According to ML-DFT-r2SCAN, a neutral Zn vacancy in Li3Zn3HgAs3S10 [P-1] (Zn-rich) has an E_f of 3.45 eV.